Estimates for ideal, clean interfaces

| Formula | Method | Interface separation energy [J m-2] |
|---|---|---|
| hexagonal indium nitride (0001)A/orthorhombic barium hydride (001) interface | estimated r2SCAN+rVV10 | 1.3 |